ML-RPBE gives the (20-1) AgCuO₂ surface (C2/m) a CO adsorption energy (RPBE) of -0.28 eV.